Estimates, from a fitted model

Columns: ML-estimated fundamental gap [electron volts]; ML-estimated characteristic Debye temperature [kelvins]
Ce0.94Rh0.06O2 2.94 444
K2CuBr4 1.70 140
TmAgGeO4 3.36 310
cubic Ni0.8Fe0.2O [Fm-3m] 3.44 561
La2Zn2S2O3 3.30 333
In0.21Ga0.79NO0.05 2.59 546
Ni2ScSbTe6 0.22 194
Ca2Sb2S3O2 2.20 252
In0.97Ga0.03Cu0.45Ag0.5Te2 0.92 175
Gd(CuO)3 2.33 286
Na3PS2Se0.4O1.6 3.70 301
Na2Al2Dy0.02B1.98O7 5.24 515
Ga1.1Cu0.36Se2.64 1.53 231
La0.99Ca0.01Al3B4O12 7.28 666
Ir2Sn3S3 0.74 290
Cu0.5525Ag0.0975Ga0.615Ge0.375S2 2.38 316